Machine-learning estimates, not calculations

Formula	Method	Remark	Ideal work of separation (W_sep) [J/m²]
SrTl (110) (Pm3̄m) on top of ZrN (100) (Fm3̄m)	ML-r2SCAN+rVV10	-	1.16
Pm-3m YbIn(100) on P63/mcm Zr5Al3C(10-10)	ML-r2SCAN+rVV10	-	2.52
WSi₂ (110) (I4/mmm) on top of W (110) (Im3̄m)	ML-r2SCAN+rVV10	-	5.26
MgAg (100) (Pm3̄m) on top of SbI₃ (101̄1) (R3̄)	ML-r2SCAN+rVV10	this method failed a lab check: work of separation	1.45